# Properties predicted by machine learning for real and hypothetical materials (not calculations)

ML-r²SCAN+U+rVV10 predicts that NaBaCoBr₅ in C2/c has a valence-band density-of-states effective mass of 5.3 m₀.